README: all listed values are machine-learned estimates of what the stated method would give and should not be cited as calculations or measurements. Some random noise has been added.

As for a Hf–W defect pair (Hf_i–W_i) in zinc-blende Si0.5Ge0.5 (F-43m, an ordered alloy), the binding energy (neutral pair from neutral constituents, positive means attraction) with surrogate HSE06 comes out at about 0.9 eV.
Modelling the Co_Ga–Mn_Ga pair in alpha-GaN with surrogate HSE06, one finds that the binding energy (neutral pair from neutral constituents, > 0 is attractive) is 1.2 eV.
Based on surrogate HSE06, the cumulative binding energy for a dopant-vacancy complex of composition S2V in diamond cubic elemental silicon (remark: all defects neutral) is estimated at 5.7 eV.
Estimated total cluster binding energy for a vacancy with two In and two Zn on neighbouring lattice sites in diamond cubic Si (Fd-3m) (remark: all defects neutral) (surrogate HSE06): 7.1 eV.
The surrogate HSE06 value of the vacancy-dopant cluster binding energy (amount by which the neutral cluster lies below all its isolated neutral parts) for the vacancy-dopant cluster Al3SnV in elemental silicon-I is about 4.2 eV.
The complex binding energy (neutral pair from neutral constituents, > 0 is attractive) for Zr on In's site next to interstitial O in zinc-blende InP (F-43m), according to surrogate HSE06, is about 1.9 eV.
The value we adopt for the surrogate r²SCAN bulk-to-interface segregation energy of TiPt8 on Si (110) with one Se atom in place of a host Si atom at the interface (remark: an idealized interface) is about -1.9 eV.
